Estimated by a model fitted to DFT

NbC(100)/MnPS3(001) stack by surrogate r²SCAN+rVV10 (remark: this method failed a lab check: work of separation) -> work per unit area to separate the interface into two free surfaces 0.69 J m⁻²
Hf5Si3(10-10)/ScB12(100) stack by surrogate r²SCAN+rVV10 -> work per unit area to separate the interface into two free surfaces 4.62 J m⁻²
LiZnN(110)/cubic GeTe(110) stack by surrogate r²SCAN+rVV10 -> work per unit area to separate the interface into two free surfaces 1 J m⁻²
P42/mnm MoO2(101) on R-3c Al6Ge5(10-11) by surrogate r²SCAN+rVV10 (remark: this method failed a lab check: work of separation) -> work per unit area to separate the interface into two free surfaces 2.12 J m⁻²
Mo3Si(100)/OsAl2(001) stack by surrogate r²SCAN+rVV10 (remark: this method failed a lab check: work of separation) -> work per unit area to separate the interface into two free surfaces 3.55 J m⁻²
Ba4Ta2O9(10-12)/ZnCl2(110) stack by surrogate r²SCAN+rVV10 -> work per unit area to separate the interface into two free surfaces 1 J m⁻²
TmMg(100)/Cu3Au(111) stack by surrogate r²SCAN+rVV10 -> work per unit area to separate the interface into two free surfaces 2.95 J m⁻²
Hf5Al3N(10-11)/1T'-MoTe2(001) stack by surrogate r²SCAN+rVV10 -> work per unit area to separate the interface into two free surfaces 1.43 J m⁻²
Nb2B3(010)/Ti5Al2C3(0001) stack by surrogate r²SCAN+rVV10 -> work per unit area to separate the interface into two free surfaces 3.96 J m⁻²
NiSb2(101)/CrB(010) stack by surrogate r²SCAN+rVV10 -> work per unit area to separate the interface into two free surfaces 2.83 J m⁻²
Pm-3m PdCu3(100) on P213 RuGe(100) by surrogate r²SCAN+rVV10 (remark: this method failed a lab check: work of separation) -> work per unit area to separate the interface into two free surfaces 2.99 J m⁻²
CoAl2O4(100)/SrHfO3(010) stack by surrogate r²SCAN+rVV10 -> work per unit area to separate the interface into two free surfaces 2.37 J m⁻²
LaRh2(111)/ZrSe3(001) stack by surrogate r²SCAN+rVV10 (remark: this method failed a lab check: work of separation) -> work per unit area to separate the interface into two free surfaces 1.87 J m⁻²
SrAg5(0001)/Ti3Al(0001) stack by surrogate r²SCAN+rVV10 -> work per unit area to separate the interface into two free surfaces 2.82 J m⁻²
Ni3Si(111)/ZrSiS(001) stack by surrogate r²SCAN+rVV10 -> work per unit area to separate the interface into two free surfaces 1.48 J m⁻²
Ti2AlN(10-10)/MgF2(100) stack by surrogate r²SCAN+rVV10 (remark: this method failed a lab check: work of separation) -> work per unit area to separate the interface into two free surfaces 0.68 J m⁻²
Ge2As2Te5(0001)/ScNbO4(010) stack by surrogate r²SCAN+rVV10 -> work per unit area to separate the interface into two free surfaces 0.37 J m⁻²
Sm2O2S(0001)/trigonal La2O3(0001) stack by surrogate r²SCAN+rVV10 -> work per unit area to separate the interface into two free surfaces 2.15 J m⁻²
I41md NbAs(001) on P4/nmm Bi2OS2(001) by surrogate r²SCAN+rVV10 (remark: this method failed a lab check: work of separation) -> work per unit area to separate the interface into two free surfaces 2.22 J m⁻²
YB2(10−11)–Re(0001) interface by surrogate r²SCAN+rVV10 (remark: this method has passed no lab check, and failed one on pairs that react) -> reversible work per unit area to separate the interface into two free surfaces 3.91 J m⁻²
ThO2(111)–TiAl(101) interface by surrogate r²SCAN+rVV10 (remark: this method failed a lab check: a work of adhesion's change between two substrates) -> reversible work per unit area to separate the interface into two free surfaces 1.25 J m⁻²
Pnma PdGe(111) on P4/nmm Ta2Se(001) by surrogate r²SCAN+rVV10 -> work per unit area to separate the interface into two free surfaces 0.96 J m⁻²
ε-GaSe(0001)/SeO2(100) stack by surrogate r²SCAN+rVV10 -> work per unit area to separate the interface into two free surfaces 0.18 J m⁻²
Ni3Sn4(001)/TlBiS2(0001) stack by surrogate r²SCAN+rVV10 (remark: this method failed a lab check: work of separation) -> work per unit area to separate the interface into two free surfaces 0.54 J m⁻²